Task: estimate the ML-r2SCAN result for the VSi$_{2}$–N-terminated diamond(111) interface.
Answer: γ$_{int}$ 5.03 J/m²

Task: estimate the ML-r2SCAN result for the YCu$_{2}$–GaAs(001) interface.
Answer: γ$_{int}$ -0.92 J/m²

Q: What does ML-r2SCAN give for the ScIn$_{3}$–4H-SiC(0001) interface?
A: The γ$_{int}$ is 1.30 J/m².

Task: estimate the ML-r2SCAN result for Ni2Ge on ZnTe(110).
Answer: γ$_{int}$ 1.21 J/m²

Q: What does ML-r2SCAN give for NbB2 on AlN(000-1)?
A: The γ$_{int}$ is 1.79 J/m².

Q: What does ML-r2SCAN give for the Ta$_{5}$Si$_{3}$–diamond(111) interface?
A: The γ$_{int}$ is 3.67 J/m².

Q: What does ML-r2SCAN give for the V$_{3}$Ir–AlGaSb$_{2}$(110) interface?
A: The γ$_{int}$ is 1.11 J/m².

Q: What does ML-r2SCAN give for ZrRu2 on BP(001)?
A: The γ$_{int}$ is 0.82 J/m².

Q: What does ML-r2SCAN give for the NbIr$_{3}$–AlN(10-10) interface?
A: The γ$_{int}$ is 2.81 J/m².

Task: estimate the ML-r2SCAN result for the TaB$_{2}$–CdS(000-1) interface.
Answer: γ$_{int}$ 0.35 J/m²

Task: estimate the ML-r2SCAN result for Sr5Ge3 on 6H-SiC(000-1).
Answer: γ$_{int}$ 1.65 J/m²

Task: estimate the ML-r2SCAN result for RhSn2 on Si(001), with segregated Ga.
Answer: γ$_{int}$ 0.73 J/m²

Task: estimate the ML-r2SCAN result for the NbIr–Ga$_{2}$AsSb(001) interface.
Answer: γ$_{int}$ 0.91 J/m²

Q: What does ML-r2SCAN give for the LaC$_{2}$–InAs(001) interface?
A: The γ$_{int}$ is -0.52 J/m².

Q: What does ML-r2SCAN give for the Zr$_{3}$Au–CdSe(000-1) interface?
A: The γ$_{int}$ is -0.65 J/m².

Task: estimate the ML-r2SCAN result for the Sr–diamond(001) interface.
Answer: γ$_{int}$ 3.55 J/m²